Estimated by a model fitted to DFT

Crystal  Method  Remark  Work of separation [J/m²]
Cd(0001)/polar orthorhombic hafnia-structured HfO$_{2}$(210) interface  estimated r2SCAN+rVV10  this method failed a lab check: a work of adhesion's change between two substrates  0.74
cubic CdTe(100) on tetragonal HgI$_{2}$(001)  estimated r2SCAN+rVV10  -  0.27
cubic LiI(111) on orthorhombic Y$_{3}$TaO$_{7}$(110)  estimated r2SCAN+rVV10  -  0.96
cubic HfPdSn(100) on tetragonal AgLaOS(001)  estimated r2SCAN+rVV10  -  2.14
Fd-3m PrPt2(100) on I-4 Cu2ZnSnS4(100)  estimated r2SCAN+rVV10  this method failed a lab check: work of separation  2.48
L12 VRh$_{3}$(111) on hexagonal Ti$_{2}$AlC(0001)  estimated r2SCAN+rVV10  -  5.33
P4/mmm TiAl(001) on P63/mmc Ti(10-11)  estimated r2SCAN+rVV10  -  4.51
tetragonal BaWO$_{4}$(001) on orthorhombic SiSe$_{2}$(110)  estimated r2SCAN+rVV10  -  0.21